Machine-learning estimates, not calculations

According to surrogate HSE06, the first-neighbour pair formed by a single Cu interstitial and As on the Hf sublattice in baddeleyite-type HfO2 has an energy released by the reaction As_Hf(-1) + Cu_i(-1) → As_Hf–Cu_i(-2) of 1.79 eV.

At the ML-HSE06 level, the In_Si-C_i pair in 4H-SiC (P63mc) shows a neutral-state association energy of 2.03 eV.